Surrogate-model predictions

Formula & Functional & Remark & Interface separation energy [J m⁻²] \\
\hline
P-3m1 Ni2In3(10-10) on C2/c BiVO4(110) & surrogate r2SCAN+rVV10 & this method failed a lab check: work of separation & 0.93 \\
Os (10-11) [P63/mmc] on top of Sr2Sn (100) [Pnma] & surrogate r2SCAN+rVV10 & this method failed a lab check: work of separation & 2.11 \\